ML estimates (not calculations):

Calculations on a TiZn3 contact to F-terminated diamond(110) with ML-r2SCAN with HSE06 band edges (remark: this method failed a lab check) yield a φBn of 0.68 eV.

Calculations on a PdPb2 contact to Ga2AsSb(001) with ML-r2SCAN with HSE06 band edges (remark: this method failed a lab check) yield a φBn of 0.22 eV.

With ML-r2SCAN with HSE06 band edges, we obtain for a LaPb3 contact to InAs(110) (remark: this method failed a lab check) a φBn of -0.54 eV.

Calculations on a ScP contact to AlN(000-1) with ML-r2SCAN with HSE06 band edges (remark: this method failed a lab check) yield a φBn of 2.09 eV.

Calculations on a PtBi contact to InAlP2(001) with ML-r2SCAN with HSE06 band edges (remark: this method failed a lab check) yield a φBn of 1.26 eV.

Calculations on an ErAs contact to AlGaAs2(110) with ML-r2SCAN with HSE06 band edges (remark: this method failed a lab check; 4f levels left out) yield a φBn of 1.12 eV.

Calculations on a TiZn3 contact to Si(111), with segregated Pt with ML-r2SCAN with HSE06 band edges (remark: this method failed a lab check) yield a φBn of 0.45 eV.

With ML-r2SCAN with HSE06 band edges, we obtain for a Eu contact to β-Ga2O3(-201) (remark: this method failed a lab check) a φBn of -0.28 eV.